Output of a DFT surrogate for real and hypothetical materials (not first-principles results):

[ML-r2SCAN+rVV10] a-TiO2–PbO (67 mol% TiO2, 33 mol% PbO) (remark: a learned potential made the glass): material density = 5.7 g cm⁻³
[ML-r2SCAN+rVV10] NaInSe2 (10-14) deposited on KMgF3 (100) (remark: this method failed a lab check): work per unit area to separate the interface into two free surfaces = 0.6 J/m^2
[ML-r2SCAN+rVV10] two-layer TaTiTe4 slab (remark: this method failed a lab check): energy per unit area required to separate the layers = 0.36 J/m^2
[ML-r2SCAN+rVV10] trigonal TlMnSbBr6 [P-31c]: mh = 1.4 m_0